{"formula": "La2CoGeO6", "sg": "P2_1/c", "xc": "ML-r2SCAN+U", "shear modulus G [GPa]": 72}